Values estimated by a neural network for materials that may not exist (not simulated directly):

With ML-r²SCAN+rVV10, we obtain for a Mn4In2C3(0001) slab (P-3m1) a surface energy per unit area of 0.9 J/m².
With ML-r²SCAN+U, we obtain for LaYO3 (Pnma) an effective mass of a hole (m*h) of 2.2 mₑ.
Calculations on a primitive-mixed CuAu Cu2ZnSnS4(102) slab (from the bulk band edges) with ML-r²SCAN yield an ionisation energy of 5.3 eV.
With ML-r²SCAN, we obtain for IrIn6 (P-3) a plasma frequency of 4.6 eV.
Calculations on amorphous Al0.5Y0.28Si0.22O1.34N0.18 with ML-r²SCAN (remark: a learned potential made the glass) yield a DC dielectric constant of 11.
With ML-r²SCAN+rVV10, we obtain for Ba2AlAuS2 (P-6m2) a G of 24 GPa.
With ML-r²SCAN, we obtain for SrCuGa2Ge (I4mm) an estimated band-gap energy of 0.0 eV.
With ML-r²SCAN with HSE06 band edges, we obtain for a phosphorus vacancy in ZnAl2SnP4 (I-42m) (in the growth that favours it most) (remark: further charges may be stable) a formation energy (EF = Eg/2) of 2.4 eV.
With ML-r²SCAN with HSE06 band edges, we obtain for a lead vacancy in CaPb3Zr4O12 (P1) (in the growth that favours it most) (remark: further charges may be stable) a formation energy (EF = Eg/2) of -0.1 eV.
With ML-r²SCAN, we obtain for Gd3InGa12 (P4/mmm) an estimated band-gap energy of 0.0 eV.
With ML-r²SCAN+rVV10 with HSE06 band edges, we obtain for a lead-on-tin antisite in Sn3Pb15Se18S (P-4) (remark: further charges may be stable) an E(0/-1) - E_VBM of 0.7 eV.
Calculations on P42/mnm GeO2(100) on P-31m SrSb2O6(10-12) with ML-r²SCAN+rVV10 with HSE06 band edges yield an Ev(film) - Ev(substrate) of 0.3 eV.
With ML-GW (G0W0 from r²SCAN), we obtain for ZnIn2Se4 (I-4) an estimated band-gap energy of 2.2 eV.
Calculations on a RhIn(0001) slab (P63/mmc) with ML-r²SCAN yield a surface energy per unit area of 1.3 J/m².
Calculations on Nb7CuIn2 (P-3c1) with ML-r²SCAN yield a plasma frequency of 3.3 eV.
With ML-r²SCAN, we obtain for Bi2CuCoO6 (I4/m) a bulk modulus B of 152 GPa.
Calculations on La4MgIn (C2/m) with ML-r²SCAN yield an intrinsic resistivity at 300 K of 102 μΩ·cm.
With ML-r²SCAN with HSE06 band edges, we obtain for a phosphorus vacancy in Sr3In2P4 (C2/c) (remark: further charges may be stable) an E(0/-1) - E_VBM of 1.0 eV.
With ML-HSE, we obtain for BaCa2Br6 (P-31m) an estimated band-gap energy of 6.0 eV.
Calculations on a Ca8Mg2Ir(101) slab (C2/m) with ML-r²SCAN yield a work function φ of 2.8 eV.
Calculations on a ZnBe2S3(010) slab (Cc) with ML-r²SCAN+rVV10 yield an ionisation energy of 6.6 eV.
Calculations on an amorphous SiO2/HfO2 stack with an oxide layer whose cations are 75% dysprosium and 25% polonium with ML-r²SCAN (remark: a learned potential made the glass; this method failed a lab check; the HfO2 is largely crystalline) yield a shift in threshold voltage of -0.68 V.
With ML-HSE, we obtain for AgBi(IO3)4 (Cc) an estimated band-gap energy of 3.9 eV.
Calculations on antifluorite Rh2P(100)/orthorhombic Sb2Se3(100) with ML-r²SCAN+rVV10 with HSE06 band edges (remark: this method failed a lab check) yield an electron barrier height of 0.7 eV.
Calculations on Nb2O5 (I-4) with ML-r²SCAN yield an estimated band-gap energy of 2.8 eV.
With ML-RPBE, we obtain for a BaInAs(10-12) slab (P63/mmc) a RPBE-calculated adsorption energy E_ads for OH of -1.0 eV.
Calculations on HfNiTiSi4SbLa (Cmcm) with ML-r²SCAN yield a G of 73 GPa.
Calculations on the La2Sn5–H-terminated diamond(100) interface with ML-r²SCAN with HSE06 band edges (remark: this method failed a lab check) yield an electron barrier height of 4.1 eV.
Calculations on MgCoGe (P4/nmm) with ML-r²SCAN yield a plasma frequency of 4.1 eV.
Calculations on GePdSe2O2 (P-1) with ML-HSE yield an estimated band-gap energy of 1.1 eV.
With ML-r²SCAN, we obtain for RaSr3O4 (Cmmm) an average linear thermal expansion coefficient at 300 K of 14 10⁻⁶/K.
With an ML model of a dielectric-dependent hybrid+SOC, we obtain for SrSn0.75Ge0.25O3/AgNbO3 on PbTiO3(001) (remark: this method failed a lab check) an Ec(second layer) - Ec(first layer) of -0.6 eV.